| Crystal | Method | Remark | Result |
|---|---|---|---|
| Sc$_5$Sn$_3$ contact on InAlAs$_2$(001) | ML-r²SCAN | - | areal energy density of the interface -0.59 J/m² |
| Pm-3m FeNi3(110) on Pm-3m SrZrO3(110) | ML-r2SCAN+rVV10 | this method failed a lab check | ideal work of separation 1.92 J/m² |